Machine-learning estimates, not calculations

Task: estimate the ML-estimated HSE06 result for the 1NN complex of substitutional Cl on the N site with the K_i defect in wurtzite GaN.
Answer: binding energy (positive if they attract) (between neutral defects) 0.13 eV

Q: What does estimated HSE06 give for one Ga atom in place of a host As atom with Ni at an interstitial site as its nearest neighbour in zinc-blende GaAs?
A: The binding energy of the complex formed via Ga_As(-1) + Ni_i(0) → Ga_As–Ni_i(-1) is 0.73 eV.

Task: estimate the ML-predicted HSE06 result for a single H interstitial paired with Ti occupying one Al site at nearest-neighbour distance in wurtzite AlN [P63mc].
Answer: binding energy (positive if they attract) (Fermi level at mid-gap) 0.56 eV

Q: What does ML-HSE06 give for the Nb_Hf-F_i complex in monoclinic HfO2?
A: The neutral-state association energy is 2.83 eV.